At the ML-r²SCAN level, a (150)-oriented surface of PaRuB [Cmcm] shows a work function of 3.43 eV. According to ML-r²SCAN, CsBe2As3O10 [C2/c] has an estimated band gap of 4.36 eV.